Machine-learning estimates, not calculations

[ML-predicted r²SCAN+rVV10] Im-3m Fe(110) on Pm-3m TmIn3(100): work of separation per unit area = 2.45 J/m²
[ML-predicted r²SCAN+rVV10] iridium oxide (100)/silver subfluoride (01-11) stack: work of separation per unit area = 1.7 J/m²
[ML-predicted r²SCAN+rVV10] tetragonal yttrium disilicide (001)/strontium fluoride (110) stack (remark: this method failed a lab check: work of separation): work of separation per unit area = 0.53 J/m²
[ML-predicted r²SCAN+rVV10] bismuth(01-12)/technetium(10-11) stack: work of separation per unit area = 2.7 J/m²
[ML-predicted r²SCAN+rVV10] HfSiS(001)/V3Ge(100) stack: work of separation per unit area = 1.86 J/m²
[ML-predicted r²SCAN+rVV10] R-3m Sr3P2O8(01-12) on F-43m BN(110): work of separation per unit area = 1.09 J/m²
[ML-predicted r²SCAN+rVV10] palladium monosilicide (101)/rubidium tetrafluoroaluminate (100) stack (remark: this method failed a lab check: work of separation): work of separation per unit area = 0.36 J/m²
[ML-predicted r²SCAN+rVV10] I-42m V3S(100) on Fm-3m KCl(110) (remark: this method failed a lab check: work of separation): work of separation per unit area = 0.68 J/m²
[ML-predicted r²SCAN+rVV10] I4/mmm Ba2PbO4(001) on I4/mmm Ba2ZnN2(001): work of separation per unit area = 1.5 J/m²
[ML-predicted r²SCAN+rVV10] YRh2(111)/IrGe4(0001) stack: work of separation per unit area = 3.6 J/m²
[ML-predicted r²SCAN+rVV10] copper gallium oxide (01-12)/rhombohedral copper aluminum oxide (01-12) stack: work of separation per unit area = 2.31 J/m²
[ML-predicted r²SCAN+rVV10] CoGa(110)/Hf3AlN(001) stack: work of separation per unit area = 3.37 J/m²
[ML-predicted r²SCAN+rVV10] TbMg(111)/erbium(10-10) stack: work of separation per unit area = 2.05 J/m²
[ML-predicted r²SCAN+rVV10] Pm-3m LuPd(110) on P-6m2 WC(10-10): work of separation per unit area = 3.64 J/m²
[ML-predicted r²SCAN+rVV10] YMg(100)/gadolinium tantalate (001) stack (remark: this method failed a lab check: work of separation): work of separation per unit area = 2.68 J/m²
[ML-predicted r²SCAN+rVV10] film of tungsten(110) on scandium nitride (001) (remark: this method failed its lab check): interface separation energy = 2.39 J/m²